Calculated results with some random noise added

| compound | space group | system | method | remark | result |
|---|---|---|---|---|---|
| α-Al2O3 | R-3c | Ge on Al's site next to a vacancy of O | approximate HSE06 | Ge_Al–v_O can rearrange into a lower defect | binding energy (positive if they attract) (Ge_Al(+1) + v_O(+2) → Ge_Al–v_O(+3)) -1.05 eV |
| monoclinic hafnium zirconate | Pc, #7 | Y–Y defect pair (Y_Hf–Y_Hf), an ordered alloy | approximate HSE06 | - | binding energy (positive if they attract) (Y_Hf(0) + Y_Hf(0) → Y_Hf–Y_Hf(0)) 0.21 eV |
| baddeleyite (zirconium(IV) oxide) | - | N–vacancy defect pair (N_O–Va_O) | approximate HSE06 | - | transition level above valence band (+1/0) 3.73 eV |
| orthorhombic disilicon dinitride oxide | Cmc21, #36 | oxygen–silicon divacancy (Va_O–Va_Si) | approximate HSE06 | the host may rearrange around v_Si(-2); v_Si can rearrange into a lower defect | binding energy (positive if they attract) (Fermi level at mid-gap) 2.68 eV |